Machine-learning estimates, not calculations

When Mo_Be with a neighbouring V_Be [-1] in wurtzite BeO is calculated with estimated r2SCAN, the activation energy for migration is 2.62 eV.
We ran ML-predicted r2SCAN on I in interstitial configuration with charge -1 in zinc-blende ZnTe and found that its long-range migration barrier is 1 eV.
When Pd_i in the 0 charge state in zinc-blende GaSb is calculated with ML-estimated HSE06, the energy barrier for diffusion (excluding formation) is 0.32 eV.
When Si-site Ag with an adjacent Si vacancy in the +1 charge state in Si (diamond-cubic) is calculated with ML-estimated r2SCAN, the migration barrier is 1.24 eV.
When interstitial B atoms in charge state +1 in ZnO in P63mc (wurtzite) is calculated with ML-predicted r2SCAN, the rate-limiting migration barrier is 1.09 eV.
When bromine migration by the vacancy mechanism in HfO2 in Pca21 (polar orthorhombic, on O's site, paired with a vacancy of O, charge +1) is calculated with surrogate r2SCAN, the migration energy is 2.85 eV.
We ran estimated HSE06 on Lu hopping via vacancies in C in Fd-3m (diamond-cubic, on C's site, paired with a vacancy of C, charge -2) and found that its activation energy for migration is 9.33 eV.
When diffusing Pt interstitials with charge +2 in Si3N4 in P63/m (β-phase) is calculated with estimated r2SCAN, the hopping barrier for long-range diffusion is 0.61 eV.